The room-temperature ML-estimated thermal conductivity κ of MgSiPt₂ comes to 7.1 W/(m K).